ML-HSE06 hybrid DFT predicts that Tl4GaI5 in I4 has an estimated VBM–CBM gap of 2.59 eV.
ML-HSE06 hybrid DFT gives Hf3P2Se2S in C2/m an estimated VBM–CBM gap of 0.08 eV.
ML-HSE06 hybrid DFT gives AcZrV2O6 in P1 an estimated VBM–CBM gap of 1.67 eV.
ML-HSE06 hybrid DFT predicts that Rb2YScTe4 in P2/m has an estimated VBM–CBM gap of 1.73 eV.
ML-HSE06 hybrid DFT gives Ba4ScCr3NiTe12 in C2221 an estimated VBM–CBM gap of 0.00 eV.
ML-HSE06 hybrid DFT predicts that Ba5MgS6 in C2/m has an estimated VBM–CBM gap of 2.92 eV.
ML-HSE06 hybrid DFT gives La2MgMnO6 in R-3 an estimated VBM–CBM gap of 4.08 eV.
ML-HSE06 hybrid DFT gives AlVO4 in I4/m an estimated VBM–CBM gap of 4.12 eV.
ML-HSE06 hybrid DFT predicts that Ba2GdCu5S6 in C2/m has an estimated VBM–CBM gap of 1.89 eV.
ML-HSE06 hybrid DFT gives ordered CrSb0.5As0.5 in Imma an estimated VBM–CBM gap of 0.00 eV.
ML-HSE06 hybrid DFT predicts that Mn2Zn9Cu3Re3Pd6Pt16 in P3m1 has an estimated VBM–CBM gap of 0.00 eV.
ML-HSE06 hybrid DFT gives Lu2GeTeO6 in R3 an estimated VBM–CBM gap of 3.32 eV.